Within ML-r2SCAN with HSE06 band edges, antimony replacing germanium (Sb_Ge) in TiPtGe in F-43m (remark: further charges may be stable) is found to have a (+/0) level relative to the valence band maximum of 1.5 eV.